At the ML model of the study of a defect (r2SCAN+rVV10, against HSE06's band edges) level, interstitial H in CuHgBe2GaTe5 (space group C2) (remark: further charges may be stable) shows an E_form (mid-gap Fermi level, growth conditions favoring the defect) of 1.67 eV. According to ML-r2SCAN+rVV10 with HSE06 band edges, the tin vacancy (V_Sn) in Se2Sn (space group P2_1/c, No. 14) (at the defect's most favorable μ limit) (remark: further charges may be stable) has a formation energy with the Fermi level at midgap of 1.34 eV. According to ML-r2SCAN with HSE06 band edges, In on Ge's site in RuGe (space group P213) (in the growth that favours it most) (remark: further charges may be stable) has a formation energy with the Fermi level at midgap of 0.77 eV. At the ML-r2SCAN+rVV10 with HSE06 band edges level, a copper interstitial defect (Cu_i) in ordered Mg0.5Zn0.5Se (space group R3m, No. 160) (at the defect's most favorable μ limit) (remark: further charges may be stable) shows a formation energy with the Fermi level at midgap of 1.01 eV.